Estimated by a model fitted to DFT

Sc (0001)/N-terminated MoN (112̄0) was studied in ML-estimated r2SCAN+rVV10 (remark: this method has passed no lab check, and failed one on pairs that react), where its work of separation equals 5.6 J/m².
Within ML-estimated r2SCAN+rVV10, the C15 LuIr₂ (111)/β-BeO₂H₂ (101) interface (remark: this method failed a lab check: work of separation) is found to have a work of separation of 1 J/m².
Within ML-estimated r2SCAN+rVV10, I4/mcm Cr5B3(101) on P4/nmm BiOCl(001) (remark: this method failed a lab check: work of separation) is found to have a work of separation of 0.9 J/m².
Within ML-estimated r2SCAN+rVV10, Pm-3m Cu3Au(111) on P-6m2 WN(0001) is found to have a work of separation of 4.2 J/m².